Values estimated by a neural network for possibly hypothetical materials (not calculations)

With an ML model of a dielectric-dependent hybrid + SOC, we obtain for CaSnO3/LaAlO3, strained to SrTiO3 (001) (remark: this method failed a lab check) an electron barrier from the first layer into the second of 0.99 eV.
Calculations on RbLiAlF5 in Ima2, orthorhombic with ML-DFT (r2SCAN) yield an electronic permittivity of 1.94.